Estimates, from a fitted model

Columns: ML-estimated volume per atom V₀ [Å³]; ML-estimated formation energy [eV/atom]; ML-estimated bulk modulus K [GPa]; ML-estimated shear modulus [GPa]
Si7B2CuH8IO is 15.8 -0.23 23.3 13.7
In2HgO4 [Fd-3m] is 13.7 -1.5 152 42.0
Ge5.75Ni0.25O is 20 -0.30 65 31.5
FeSb2H15C5Cl4 is 13.2 -0.22 10.9 4.82
Mn3Tl2SiO9 is 12.5 -1.9 107 43.4
cubic barium holmium aluminum oxide (Ba2HoAl3O8) [#224] is 15.4 -3.5 98 48.1
samarium rhenium oxide (Sm3ReO7) is 13.6 -3.2 147 72
MnH6C4F6O3 is 10.6 -1.3 17.6 7.8
rubidium bismuth palladium selenide (RbBiPdSe3) is 29 -0.63 25.0 12.9
Mn3Cu3As3BrO16 is 12.6 -1.4 72 36.0
TlSbP2S7 is 25 -0.35 18.4 10.9
Ag10ClOF4 is 16.1 -0.66 69 13.8
C12H16Cl2CuSe4O2 is 12.3 -0.12 11.3 5.8
SrGa2Ge2 is 23 -0.42 59 36.9
potassium platinum selenide (K3Pt2Se4) is 28 -0.9 25.6 11.0
PC4Se4N4Cl2F6 is 18.5 -0.54 9.3 4.93
Na3TeAsO15 is 15.9 -0.80 23.5 11.6
Ca4B2N4O is 13.9 -1.7 90 38.7
LaSr0.3Ba0.7NiO4 is 13.7 -2.7 122 59
NaH3IN is 17.7 -0.65 13.7 7.2
LiBS2 is 15.9 -1.0 56 26.0
K3DyGe2O7 is 16.5 -2.5 64 30.0
silver gallium selenide (AgGa5Se8) is 25 -0.68 43.0 21.7
KNaYF5 is 15.5 -3.7 40.6 20.7
K5SiSb3 is 36 -0.50 17.0 8.4
SnH4W0.25Se1.75O10 is 11.7 -1.1 31.2 18.3
Sn3As2I7F17 is 23 -1.8 14.1 7.1
potassium tantalum sulfide (KTa2S6) is 24 -1.1 30.0 16.8
ScAs0.8Sb0.2 is 21 -1.4 78 52
LiMo2P4O16 is 12.9 -2.3 43.3 30.3
ZrC0.72O0.28 is 12.8 -1.6 220 148
Tb2Pr6Ge4Cl6O17 is 16.2 -3.0 100 42.7